According to ML-DFT-r2SCAN, K2BiF5 (space group Pnma) has an electron effective mass for density of states calculations of 3 m_0.
According to ML-DFT-r2SCAN, K3Mg2BiS6 (space group C2/m) has an electron effective mass for density of states calculations of 1.0 m_0.
According to ML-DFT-r2SCAN, PuTaO4 (space group C2/c) has an electron effective mass for density of states calculations of 7 m_0.
At the ML-DFT-r2SCAN level, Na3InAs2 (space group P21/c) shows an electron effective mass for density of states calculations of 0.12 m_0.
According to ML-r²SCAN+rVV10, C11H17N5Se2 (space group P-1) has an electron effective mass for density of states calculations of 6 m_0.
According to ML-r²SCAN+rVV10, K2BaMgSb2 (space group Pmc21) has an electron effective mass for density of states calculations of 0.25 m_0.
According to ML-r²SCAN+rVV10, K3Br2Cl (space group P-3m1) has an electron effective mass for density of states calculations of 0.4 m_0.
According to ML-r²SCAN+rVV10, Tl2Ca(CN2)2 (space group P-3m1) has an electron effective mass for density of states calculations of 1.1 m_0.
According to ML-r²SCAN+rVV10, Ca2MgSe3 (space group Pnma) has an electron effective mass for density of states calculations of 0.7 m_0.
At the ML-r²SCAN+rVV10 level, CsRb3In4Te6S2 (space group P63mc) shows an electron effective mass for density of states calculations of 0.3 m_0.
According to ML-r²SCAN+rVV10, Mg5MnCdS7 (space group F222) has an electron effective mass for density of states calculations of 0.3 m_0.
According to ML-r²SCAN+U, U3O7F (space group Amm2) has an electron effective mass for density of states calculations of 9 m_0.
According to ML-r²SCAN+rVV10, Ba2Zn2As2S (space group P63/mmc) has an electron effective mass for density of states calculations of 0.25 m_0.
At the ML-r²SCAN+rVV10 level, Ag3GaTiTe4 (space group P-3) shows an electron effective mass for density of states calculations of 3 m_0.
According to ML-DFT-r2SCAN, Zn7CdSe4S4 (space group R-3) has an electron effective mass for density of states calculations of 0.17 m_0.
According to ML-r²SCAN+rVV10, Bi3TeS5 (space group C2/m) has an electron effective mass for density of states calculations of 1.0 m_0.
According to ML-DFT-r2SCAN, KAlO2 (space group R-3m) has an electron effective mass for density of states calculations of 0.4 m_0.
According to ML-DFT-r2SCAN, Gd4Dy3TaZn4O17 (space group C2221) has an electron effective mass for density of states calculations of 0.9 m_0.
At the ML-r²SCAN+rVV10 level, Mn4SnTe2 (space group I4/mmm) shows an electron effective mass for density of states calculations of 2.1 m_0.
At the ML-DFT-r2SCAN level, dolomite-type MgSn(BO3)2 shows an electron effective mass for density of states calculations of 0.7 m_0.
At the ML-r²SCAN+rVV10 level, Mg3Be3GeS8 (space group P-3m1) shows an electron effective mass for density of states calculations of 0.5 m_0.
According to ML-DFT-r2SCAN, SrY2Se4 (space group Fd-3m) has an electron effective mass for density of states calculations of 1.0 m_0.
According to ML-DFT-r2SCAN, KLiSeO4 (space group P21/c) has an electron effective mass for density of states calculations of 0.6 m_0.
According to ML-DFT-r2SCAN, BaZnGe2O6 (space group C2/c) has an electron effective mass for density of states calculations of 0.4 m_0.
At the ML-r²SCAN+rVV10 level, BaPbSe2 (space group I41/amd) shows an electron effective mass for density of states calculations of 0.7 m_0.
According to ML-DFT-r2SCAN, MgLaCuSeS2 (space group Cmcm) has an electron effective mass for density of states calculations of 1.1 m_0.
According to ML-DFT-r2SCAN, Zn2HgWN4 (space group Pmn21) has an electron effective mass for density of states calculations of 0.4 m_0.
At the ML-DFT-r2SCAN level, K3AgMo2O8 (space group C2/m) shows an electron effective mass for density of states calculations of 8 m_0.
At the ML-r²SCAN+U level, La6Ni3GeMo4O22 (space group P21/c) shows an electron effective mass for density of states calculations of 7 m_0.
At the ML-r²SCAN+rVV10 level, SbH2F5 (space group P-1) shows an electron effective mass for density of states calculations of 3 m_0.
According to ML-DFT-r2SCAN, Na4Ga3AuS7 (space group C2) has an electron effective mass for density of states calculations of 0.4 m_0.
At the ML-r²SCAN+U level, ordered MnI0.5Cl0.5O (space group P1) shows an electron effective mass for density of states calculations of 3 m_0.